{"compound": "tetragonal Cu2Co2Ru2InAl", "space_group": "#115", "method": "ML-r2SCAN", "shear-wave speed c_s [km s⁻¹]": 2.62}
{"compound": "monoclinic Sr3Ca2Mo5O15", "space_group": "#7", "method": "ML-r²SCAN+U", "shear-wave speed c_s [km s⁻¹]": 3.92}
{"compound": "monoclinic HfNi2AgPt4", "space_group": "#14", "method": "ML-r2SCAN", "shear-wave speed c_s [km s⁻¹]": 2.18}
{"compound": "monoclinic Mn3Pd6Sn", "space_group": "#12", "method": "ML-r2SCAN", "shear-wave speed c_s [km s⁻¹]": 2.35}
{"compound": "trigonal Ta3V8Mo", "space_group": "#156", "method": "ML-r2SCAN", "shear-wave speed c_s [km s⁻¹]": 2.71}
{"compound": "trigonal Cu2Ge2Te3", "space_group": "#144", "method": "ML-r²SCAN+rVV10", "shear-wave speed c_s [km s⁻¹]": 1.98}
{"compound": "tetragonal Ta4RhMn5", "space_group": "#123", "method": "ML-r2SCAN", "shear-wave speed c_s [km s⁻¹]": 2.89}
{"compound": "tetragonal PdIr4Zn2Sn", "space_group": "#123", "method": "ML-r2SCAN", "shear-wave speed c_s [km s⁻¹]": 2.29}
{"compound": "Ba2TiPt4Ga3", "space_group": "P-4m2", "method": "ML-r2SCAN", "shear-wave speed c_s [km s⁻¹]": 1.50}
{"compound": "triclinic Ca6SiP4H12C6F6", "space_group": "#2", "method": "ML-r²SCAN+rVV10", "shear-wave speed c_s [km s⁻¹]": 3.04}
{"compound": "tetragonal NiPdY", "space_group": "#129", "method": "ML-r2SCAN", "shear-wave speed c_s [km s⁻¹]": 2.06}
{"compound": "Hf3Ni3Al", "space_group": "Imm2", "method": "ML-r2SCAN", "shear-wave speed c_s [km s⁻¹]": 2.15}